| formula | space group | theory | formation energy [eV/atom] |
|---|---|---|---|
| CaFeV | Imma, orthorhombic | ML-r2SCAN | 0.26 |